ML-r2SCAN meta-GGA predicts that Ta$_7$Ti$_{21}$Si$_3$Pd$_{15}$ in No. 194 has an ε$_2$^inter(1 eV) of 49.5.
ML-r2SCAN meta-GGA predicts that BaZn3Si in Cmme has an ε$_2$^inter(1 eV) of 21.0.
ML-r2SCAN meta-GGA predicts that Ba$_5$SiIn$_4$ in No. 123 has an ε$_2$^inter(1 eV) of 25.3.
ML-r2SCAN meta-GGA gives LaNi$_2$P$_2$ in No. 164 an ε$_2$^inter(1 eV) of 18.2.
ML-r2SCAN meta-GGA gives YbMgGa$_4$ in No. 187 an ε$_2$^inter(1 eV) of 31.8.
ML-r2SCAN meta-GGA predicts that ThGe$_4$In in No. 216 has an ε$_2$^inter(1 eV) of 57.
ML-r2SCAN meta-GGA predicts that U$_2$Pd$_4$As$_3$ in No. 119 has an ε$_2$^inter(1 eV) of 27.5.
ML-r2SCAN+rVV10 predicts that Ce$_4$AsTeSe$_2$ in No. 10 has an ε$_2$^inter(1 eV) of 12.2.
ML-r2SCAN meta-GGA gives Y$_3$Th$_{12}$Sc$_5$ in No. 8 an ε$_2$^inter(1 eV) of 58.
ML-r2SCAN meta-GGA predicts that Au6Zn2Ge in C2/m has an ε$_2$^inter(1 eV) of 53.2.
ML-r2SCAN meta-GGA predicts that TiCoGaPt in P41 has an ε$_2$^inter(1 eV) of 21.4.
ML-r2SCAN meta-GGA predicts that Ni$_7$Sn$_6$ in No. 166 has an ε$_2$^inter(1 eV) of 38.9.
ML-r2SCAN meta-GGA predicts that NiIr$_2$Ge$_6$ in No. 71 has an ε$_2$^inter(1 eV) of 35.2.
ML-r2SCAN meta-GGA gives La$_2$Mg$_3$Ge in No. 25 an ε$_2$^inter(1 eV) of 32.0.
ML-r2SCAN meta-GGA predicts that Cr$_2$GaSiNi$_9$Pd$_2$ in No. 44 has an ε$_2$^inter(1 eV) of 53.3.
ML-r2SCAN meta-GGA predicts that Sc$_5$InPdRh in No. 140 has an ε$_2$^inter(1 eV) of 37.6.
ML-r2SCAN meta-GGA predicts that Mn$_5$Ga$_3$Si$_2$ in No. 63 has an ε$_2$^inter(1 eV) of 34.0.
ML-r2SCAN meta-GGA gives Ba3Pd2Sn7 in Cmmm an ε$_2$^inter(1 eV) of 32.6.
ML-r2SCAN meta-GGA predicts that Yb$_2$HfFe$_9$ in No. 123 has an ε$_2$^inter(1 eV) of 37.0.
ML-r2SCAN meta-GGA gives LaAu in No. 62 an ε$_2$^inter(1 eV) of 43.3.
ML-r2SCAN meta-GGA gives HfPd$_6$Ge in No. 123 an ε$_2$^inter(1 eV) of 32.9.
ML-r2SCAN meta-GGA gives La$_2$InGa$_2$ in No. 127 an ε$_2$^inter(1 eV) of 35.7.
ML-r2SCAN meta-GGA gives TaVPtAg in P4mm an ε$_2$^inter(1 eV) of 38.6.
ML-r2SCAN+rVV10 gives Ni$_3$Ga$_2$Bi$_2$ in No. 166 an ε$_2$^inter(1 eV) of 30.2.